Values estimated by a neural network for real and hypothetical materials (not calculations):

With ML-r2SCAN, we obtain for YCuGa₂Zn₄ (P4/mmm, tetragonal) a daylight through a 10 nm film of 18.3 %.

Calculations on IrVTa (Imma) with ML-r2SCAN yield a daylight through a 10 nm film of 13.9 %.

Calculations on Li₇Ni₅V₆O₂₄ (P1̄, triclinic) with ML-r2SCAN+U yield a daylight through a 10 nm film of 82.0 %.

Calculations on Sr₅CaMg (Immm, orthorhombic) with ML-r2SCAN yield a daylight through a 10 nm film of 61.1 %.

With ML-r2SCAN, we obtain for Ba6PdAu (P-31c) a daylight through a 10 nm film of 52.5 %.

With ML-r2SCAN, we obtain for CrMnAl₂ (Pmm2, orthorhombic) a daylight through a 10 nm film of 21.5 %.

With ML-r2SCAN, we obtain for FeCu4 (I4/m) a daylight through a 10 nm film of 25.8 %.

Calculations on TaTi₄Al₄V₇C₈ (P6₃/mmc, hexagonal) with ML-r2SCAN yield a daylight through a 10 nm film of 24.5 %.

Calculations on RbSc₆Bi₃Se₇ (P3̄m1, trigonal) with ML-r2SCAN yield a daylight through a 10 nm film of 49.7 %.

Calculations on Y₂VCoSi₂C (Cm, monoclinic) with ML-r2SCAN yield a daylight through a 10 nm film of 26.7 %.

Calculations on CaPdLiGa (F4̄3m, cubic) with ML-r2SCAN yield a daylight through a 10 nm film of 56.1 %.

Calculations on RhPdFeZn (F4̄3m, cubic) with ML-r2SCAN yield a daylight through a 10 nm film of 18.9 %.

Calculations on SrMgIn₃ (I4̄m2, tetragonal) with ML-r2SCAN yield a daylight through a 10 nm film of 16.7 %.

Calculations on MgRh2Bi (I4/mmm) with ML-r2SCAN yield a daylight through a 10 nm film of 24.2 %.

Calculations on Hf₆Cu₂SiNi₄Mo₂ (P4mm, tetragonal) with ML-r2SCAN yield a daylight through a 10 nm film of 20.3 %.

Calculations on HfScBiP (P-3m1) with ML-r2SCAN yield a daylight through a 10 nm film of 26.7 %.

Calculations on MnIrSn (I4/mmm, tetragonal) with ML-r2SCAN yield a daylight through a 10 nm film of 25.3 %.

Calculations on Y₆SbTe₃S₂ (C2/m, monoclinic) with ML-r2SCAN yield a daylight through a 10 nm film of 57.3 %.

Calculations on YIrGa₁₁ (I4/mmm, tetragonal) with ML-r2SCAN yield a daylight through a 10 nm film of 11.2 %.

With ML-r2SCAN, we obtain for Sr4Ca20Ni3Pt (R3m) a daylight through a 10 nm film of 56.8 %.

With ML-r2SCAN, we obtain for LaTmCo₂ (P2₁/m, monoclinic) a daylight through a 10 nm film of 19.3 %.

With ML-r2SCAN, we obtain for Pt₂PdAl (Pm, monoclinic) a daylight through a 10 nm film of 21.5 %.

Calculations on AgPdSi2 (Cmcm) with ML-r2SCAN yield a daylight through a 10 nm film of 22.4 %.

Calculations on ZrPdAu (Immm) with ML-r2SCAN yield a daylight through a 10 nm film of 25.8 %.

Calculations on Ca2Co3CuSi4 (P-4m2) with ML-r2SCAN yield a daylight through a 10 nm film of 38.1 %.

Calculations on YZrPt4Al2 (P-6m2) with ML-r2SCAN yield a daylight through a 10 nm film of 35.8 %.

With ML-r2SCAN, we obtain for YNi₃Au₂ (P6/mmm, hexagonal) a daylight through a 10 nm film of 26.8 %.

Calculations on Rh₂Si (P6̄2m, hexagonal) with ML-r2SCAN yield a daylight through a 10 nm film of 21.5 %.

With ML-r2SCAN, we obtain for Dy₂GeSe (Pmmn, orthorhombic) a daylight through a 10 nm film of 40.8 %.

With ML-r2SCAN, we obtain for Ag₂Ru₂Ga (Immm, orthorhombic) a daylight through a 10 nm film of 16.3 %.

Calculations on Ba₂MgO₃Sb₄ (R3̄m, rhombohedral) with ML-r2SCAN+rVV10 yield a daylight through a 10 nm film of 45.8 %.

Calculations on V₂PdPt₂Se₆S₄ (C2/m, monoclinic) with ML-r2SCAN+rVV10 yield a daylight through a 10 nm film of 30.5 %.